* Ti5CrIr4(211) surface in P4/mmm: ML-DFT (r2SCAN) ΔE_H* (r2SCAN) -1.00 eV
* Sr2AlGe3 in Fmmm, (001) surface: ML-DFT (r2SCAN) ΔE_O* (r2SCAN) -1.35 eV
* CaPr2Ni2(110) surface in P4/mbm: ML-RPBE NH adsorption energy using the revised PBE functional of Hammer, Hansen and Nørskov -0.89 eV
* Nb2VZnCu3Sn2(10-12) surface in P-3m1: ML-RPBE sulfur adsorption energy calculated with the RPBE functional -2.33 eV